ML-DFT-r2SCAN gives In3AgSn4Pt8 (Pmmm) a lowest plasmon of 13.3 eV.
ML-DFT-r2SCAN gives Y3Ru2Ga9 (Immm) a lowest plasmon of 15.2 eV.
ML-r2SCAN+rVV10 gives Co2Ag2Ir9Se16 (P6mm) a lowest plasmon of 21.3 eV.
ML-DFT-r2SCAN predicts that Ta3SnCr8 (P3m1) has a lowest plasmon of 20.2 eV.
ML-DFT-r2SCAN predicts that Y2Ir3In (P-3m1) has a lowest plasmon of 13.3 eV.
ML-DFT-r2SCAN predicts that PrRh2B2C (I4/mmm) has a lowest plasmon of 14.4 eV.
ML-DFT-r2SCAN predicts that Nb3Ni2Ga3 (P-62m) has a lowest plasmon of 17.6 eV.
ML-r2SCAN+rVV10 predicts that YTh4Se8 (R-3m) has a lowest plasmon of 1.6 eV.
ML-DFT-r2SCAN gives Ca3Co2Ga7 (Cmmm) a lowest plasmon of 13.6 eV.
ML-DFT-r2SCAN gives BaAlSi (P63/mmc) a lowest plasmon of 11.1 eV.
ML-DFT-r2SCAN predicts that Ca3Ni2Ga9 (Immm) has a lowest plasmon of 13.9 eV.
ML-DFT-r2SCAN gives BaMg3Sb2 (C2/m) a lowest plasmon of 11.2 eV.